Read every value below as a machine-learned estimate of what the stated method would give, not as a calculation or measurement. Some random noise has been added.

We report the ML-estimated HSE binding energy of the complex for neutral pair from neutral constituents (> 0 is attractive) for a defect pair of Cu at an interstitial site and S at an interstitial site in zinc-blende Si0.5Ge0.5 (F-43m, No. 216, ordered alloy) as 1.24 eV.
Result for the Ni(111)/VN(110) (rock salt type) junction incorporating hydrogen at 1/2 monolayer coverage (remark: not checked against measurements), ML-estimated r²SCAN level, relaxed interfacial work of separation: 1.8 J m⁻².
With the ML-estimated HSE functional, the binding energy Eb (neutral defects, isolated defects minus complex) for the complex formed by sulfur on the germanium site and nitrogen in an interstitial position in zinc-blende SiGe (an ordered alloy) works out to 2.3 eV.
The ML-estimated HSE data give the binding energy (positive if they attract) (between neutral defects) for a complex of Si-site N and Ge-site As in zinc-blende Si0.5Ge0.5 (an ordered alloy) as 0.80 eV.
For a system consisting of one ruthenium atom in an interstitial position placed at the BaSi-on-Ge(111) interface (remark: an idealized interface), the ML-estimated r²SCAN segregation energy (energy change on moving the dopant from inside the semiconductor to its most stable interface site) is -2.6 eV.
For the Eb for neutral pair from neutral constituents (positive means attraction) for the Ta interstitial adjacent to the Co interstitial in anatase (titanium(IV) oxide), the ML-estimated HSE value is about -0.2 eV.
What does ML-estimated HSE give for the E_b for neutral pair from neutral constituents (energy cost of separating the pair) of the complex formed by a Fe interstitial defect and a Pt interstitial defect in zincblende Si0.5Ge0.5 (ordered alloy)? 1.45 eV.
The table lists the ML-estimated r2SCAN+rVV10 relaxed work of separation for Cu(001) on C-terminated WC(0001) (tungsten carbide type) with a sheet density of 7.8e14 hydrogen atoms per cm² trapped beneath the film (remark: this method has passed no lab check, and failed one on pairs that react) as 1.98 J m⁻².
In the ML-estimated r²SCAN description of a single ruthenium interstitial at the Si(110) face beneath a layer of RuO2 (remark: an idealized interface), the segregation energy (energy change on moving the dopant from inside the semiconductor to its most stable interface site) is -0.2 eV.
The binding energy (positive if they attract) (between neutral defects) obtained with ML-estimated HSE for a vacancy–Pt defect pair (V_N–Pt_Si) in β-silicon nitride (P63/m, #176) is 6.7 eV.
With exchange and correlation described by ML-estimated r²SCAN, the segregation energy (best interface site versus semiconductor bulk, negative values favour pile-up) for arsenic at a site normally held by Ge sitting between the Rh (fcc) film and the Ge(001) surface (remark: an idealized interface) is -1.03 eV.
Based on ML-estimated HSE, the E_bind (positive if bound) for neutral pair from neutral constituents for Si-site Se paired with Na in an interstitial position in zinc-blende SiGe (F-43m, an ordered alloy) is estimated at 0.48 eV.
For a layer of Os(0001) on a substrate of VB(111) (CrB type) with fluorine at 6.7 atoms per nm² sandwiched between them (remark: this method has passed no lab check, and failed one on pairs that react), ML-estimated r2SCAN+rVV10 gives the relaxed work of adhesion as 0.9 J m⁻².
